Machine-learning estimates, not calculations

ML-r2SCAN+rVV10 predicts that Fm-3m NbC(100) on Pmn21 Cu2CdGeS4(010) (remark: this method failed a lab check: work of separation) has a work of separation of 0.91 J/m².

ML-r2SCAN+rVV10 predicts that NiGe(001) with a TmIn3(100) overlayer has a work of separation of 2.2 J/m².

ML-r2SCAN+rVV10 gives Pm-3m NbO(100) on Fm-3m Al(100) a work of separation of 2.96 J/m².

ML-r2SCAN+rVV10 gives ScAlN2(100) [wurtzite (11-20)] with an YZn(110) overlayer (remark: this method failed a lab check: work of separation) a work of separation of 1.95 J/m².

ML-r2SCAN+rVV10 gives Fm-3m Ag(100) on P-3m1 CaI2(0001) (remark: this method failed a lab check: work of separation) a work of separation of 0.32 J/m².

ML-r2SCAN+rVV10 predicts that ZnCN2(110) with a CaZnF4(101) overlayer has a work of separation of 0.98 J/m².

ML-r2SCAN+rVV10 gives a TiN(001)/BaSO4(100) (baryte structure) stack (remark: this method failed a lab check: a work of adhesion's change between two substrates) a work of separation of 0.85 J/m².

ML-r2SCAN+rVV10 gives P63/mmc ScTe(10-10) on P6/mmm NbAu2(10-10) a work of separation of 1.41 J/m².

ML-r2SCAN+rVV10 predicts that PrHg(111) with an YB2(10-11) overlayer has a work of separation of 2 J/m².

ML-r2SCAN+rVV10 predicts that a Ti(0001)/Ca-terminated CaZrO3(010) (orthorhombic perovskite structure) stack (remark: this method failed a lab check: a work of adhesion's change between two substrates) has a work of separation of 1.81 J/m².

ML-r2SCAN+rVV10 gives VB2(10-11) with a Nb2GaC(0001) overlayer a work of separation of 5.01 J/m².

ML-r2SCAN+rVV10 predicts that K3P(0001) with a NbSi2(0001) overlayer (remark: this method failed a lab check: work of separation) has a work of separation of 0.6 J/m².

ML-r2SCAN+rVV10 predicts that P6322 Ni3N(11-21) on P-31m Ta2N(10-10) has a work of separation of 4.11 J/m².

ML-r2SCAN+rVV10 predicts that Ba3V2O8(01-12) with a Pd3Te2(010) overlayer (remark: this method failed a lab check: work of separation) has a work of separation of 0.67 J/m².

ML-r2SCAN+rVV10 gives RbDyO2(0001) with a PtGe2(110) overlayer (remark: this method failed a lab check: work of separation) a work of separation of 0.41 J/m².

ML-r2SCAN+rVV10 gives CoPt(101) with a HfTe2(0001) overlayer a work of separation of 0.98 J/m².

ML-r2SCAN+rVV10 gives ScCl3(0001) with a Cu2ZnGeSe4(101) overlayer a work of separation of 0.15 J/m².

ML-r2SCAN+rVV10 gives Ni3Si(110) with a Cu15Si4(110) overlayer a work of separation of 4.27 J/m².

ML-r2SCAN+rVV10 gives Pd(111) on RuSi(110) (caesium chloride structure) (remark: this method has passed no lab check, and failed one on pairs that react) a work of separation of 4.1 J/m².

ML-r2SCAN+rVV10 gives cubic ZnS(110) with a Na2S5(011) overlayer a work of separation of 0.23 J/m².

ML-r2SCAN+rVV10 gives BaSnO3(100) with an Ag(110) overlayer (remark: this method failed a lab check: work of separation) a work of separation of 1.35 J/m².

ML-r2SCAN+rVV10 gives BaCO3(001) with a Ga(111) overlayer (remark: this method failed a lab check: work of separation) a work of separation of 0.46 J/m².

ML-r2SCAN+rVV10 predicts that Fm-3m Fe3Si(111) on P63/mmc Ho(10-11) has a work of separation of 3.55 J/m².

ML-r2SCAN+rVV10 predicts that BaMg2As2(10-11) with a HfH2(101) overlayer (remark: this method failed a lab check: work of separation) has a work of separation of 0.79 J/m².